Estimates, from a fitted model

yeah KCl0.56Br0.44 has an ML-estimated heat conductivity of 0.066 W/(cm K)
yeah RbGdF4 has an ML-estimated enthalpy of formation ΔH_f of -3.99 eV/atom